- BaBrOP (Cmme), Br-on-O antisite defect, in the growth that favours it most: ML-r2SCAN with HSE06 band edges (remark: further charges may be stable) formation energy with Fermi level in mid gap 2.56 eV
- nickel gallium oxide (Imma), O vacancy, in the growth that favours it most: ML-r2SCAN with HSE06 band edges (remark: further charges may be stable) formation energy with Fermi level in mid gap 1.07 eV
- As4HgMgSn2 (I-4), O substitutional on Sn, in the growth that favours it most: ML-r2SCAN+rVV10 with HSE06 band edges (remark: further charges may be stable) formation energy with Fermi level in mid gap 3.45 eV
- CdEr4MgS8 (P21), Mg vacancy, in the growth that favours it most: ML-r2SCAN+rVV10 with HSE06 band edges (remark: further charges may be stable) formation energy with Fermi level in mid gap 1.13 eV
- LaTe3Tl (Cc), Hg substitutional on Tl, in the growth that favours it most: ML-r2SCAN+rVV10 with HSE06 band edges (remark: further charges may be stable) formation energy with Fermi level in mid gap 0.55 eV
- half-Heusler AlLiSi, Li self-interstitial, in the growth that favours it most: ML-r2SCAN with HSE06 band edges (remark: further charges may be stable) formation energy with Fermi level in mid gap 0.35 eV
- BrO6PaPb2 (R3), I substitutional on O: an ML model of the study of a defect (r2SCAN, against HSE06's band edges) (remark: further charges may be stable) defect's formation energy in mid-gap, under the growth that favours it 3.13 eV
- Rb2H14Pb3O14 (Immm), N on O's site, in the growth that favours it most: ML-r2SCAN with HSE06 band edges (remark: further charges may be stable) formation energy with Fermi level in mid gap 4.26 eV
- Ca3Ge4 (P63/m), Al on Ge's site, in the growth that favours it most: ML-r2SCAN with HSE06 band edges (remark: further charges may be stable) formation energy with Fermi level in mid gap 0.68 eV
- stannic pyrophosphate (R-3), N substitutional on O, in the growth that favours it most: ML-r2SCAN with HSE06 band edges (remark: further charges may be stable) formation energy with Fermi level in mid gap 2.61 eV
- Li6MgO4 (Fd-3m), Li-on-Mg antisite defect, in the growth that favours it most: ML-r2SCAN with HSE06 band edges (remark: further charges may be stable) formation energy with Fermi level in mid gap -0.57 eV
- AsBe2P3Sn2 (C2), interstitial H: an ML model of the study of a defect (r2SCAN, against HSE06's band edges) (remark: further charges may be stable) defect's formation energy in mid-gap, under the growth that favours it 1.79 eV
- magnesium telluride (P63/mmc), N substitutional on Te: an ML model of the study of a defect (r2SCAN+rVV10, against HSE06's band edges) (remark: further charges may be stable) defect's formation energy in mid-gap, under the growth that favours it 2.13 eV
- BaBi2O4 (C2/m), Cr substitutional on Bi, in the growth that favours it most: ML-r2SCAN+rVV10 with HSE06 band edges (remark: further charges may be stable) formation energy with Fermi level in mid gap 1.53 eV
- cubic perovskite strontium metasilicate, Lu substitutional on Sr, in the growth that favours it most: ML-r2SCAN with HSE06 band edges (remark: further charges may be stable) formation energy with Fermi level in mid gap -0.33 eV
- AsRa3Rb3Sb2 (Pna21), As-on-Rb antisite defect, in the growth that favours it most: ML-r2SCAN+rVV10 with HSE06 band edges (remark: further charges may be stable) formation energy with Fermi level in mid gap 1.50 eV